These calculated values have been blurred a little, so none is exact

ZnSe in F-43m, interstitial W [+3], zinc-blende, unpaired electrons: 3 | approximate HSE06 | migration enthalpy (in all three dimensions): 1.03 eV